Wherever a method is named below, the value is a machine-learned estimate of what it would give, not a calculation or measurement. Some random noise has been added.

This section concerns a pair made of antimony replacing fluorine and titanium at an interstitial site in cubic CaF₂, whose complex binding energy (energy released on pairing) for neutral defects in ML-HSE is about 4.7 eV.
Within the ML-HSE approximation, the binding energy Eb for neutral defects (isolated defects minus complex) for the N–Pt complex (N_i–Pt_Ge) in zinc-blende SiGe (ordered mixed crystal) takes the value 0.93 eV.
With ML-r²SCAN, the dopant segregation energy (best interface site relative to the semiconductor interior, negative if the interface is preferred) for bismuth occupying one Si site at the Si(110) face beneath a layer of CaGe (remark: an idealized interface) is -1.95 eV.
The short answer is that the ML-HSE binding energy (positive if they attract) (between neutral defects) for a tantalum–iron defect pair (Ta_Ge–Fe_Ge) in α-germanium is 2.3 eV.
In ML-HSE, the neutral-interstitial binding energy associated with ruthenium at an interstitial site attached to a monovacancy with two B substituted in its first shell in diamond-cubic germanium (Fd-3m) is 4.54 eV.
For one niobium atom in an interstitial position added to the P4V complex in Si, ML-HSE gives the incremental binding energy (separate cluster and interstitial minus the combined complex, all neutral) as about 1.8 eV.
ML-r²SCAN predicts the interfacial segregation energy (energy at the preferred interface site, taking the semiconductor interior as zero) for aluminum on the Si sublattice at the junction of Mg and SiGe(001) (remark: an idealized interface) to be -1.3 eV.
Entry for a single magnesium atom replacing Ge at the Ge(001) face beneath a layer of Ta2Ni (remark: an idealized interface): ML-r²SCAN interface segregation energy (referenced to the dopant inside the semiconductor, negative if the best interface site attracts it) = -1.6 eV.
Note on manganese at an interstitial site placed at the ErS-on-Si(111) interface (remark: an idealized interface): interfacial segregation energy with ML-r²SCAN is about -1.16 eV.
With exchange and correlation described by ML-r²SCAN, the segregation energy per dopant atom for TaNi2Ga (relaxed from COD 1522471) on Si(110) with interstitial titanium at the interface (remark: an idealized interface) is -1.6 eV.
When the Cu(Ge)-F(Si) associate in zinc-blende Si0.5Ge0.5 (F-43m, modeled as an ordered alloy) is treated with ML-HSE, the binding energy (positive if they attract) (between neutral defects) is 1.7 eV.
Next is a carbon–nickel defect pair (C_O–Ni_i) in wurtzite BeO, where ML-HSE puts the complex binding energy for neutral pair from neutral constituents (energy cost of separating the pair) at 6.5 eV.
Density functional theory with ML-HSE puts the binding energy E_b (neutral defects, positive if bound) for Ga at the Ge position paired with an interstitial Cr atom in zinc-blende GeSi (ordered alloy structure) at about 1.52 eV.
This section concerns the interface between Pb(111) and Sr-terminated cubic perovskite-type SrVO3(001) containing a sheet density of 3.4e14 chlorine atoms per cm² (remark: this method has passed no lab check, and failed one on pairs that react), whose relaxed separation work (lower of the values for leaving the impurity on the film or on the substrate) in ML-r2SCAN+rVV10 is 0.47 J m-2.
For reference, the ML-r²SCAN bulk-to-interface transfer energy (dopant energy at the best interface site minus that in the semiconductor) for a single sulfur interstitial at an interface site in the Nb (bcc)/Si(001) stack (remark: an idealized interface) is -1.99 eV.
